Rough figures, taken from calculations and perturbed at random

Formula & Case & Functional & Eb (energy cost of separating the pair) for Ti(Hf)^0 + Y(Hf)^0 ⇌ (Ti(Hf)–Y(Hf))^0 [eV] \\
\hline
monoclinic hafnium dioxide & Ti(Hf)-Y(Hf) pair & approximate HSE06 & 0.4 \\